Estimates for ideal, clean interfaces

estimated r2SCAN+rVV10 run on Pm-3m MgAg(110) with a Pm-3m ZrRu(100) overlayer finished: work of separation per unit area = 3.17 J/m^2
estimated r2SCAN+rVV10 run on Fm-3m Rh2P(100) on Pnma Ni2Si(100) finished: work of separation per unit area = 4.43 J/m^2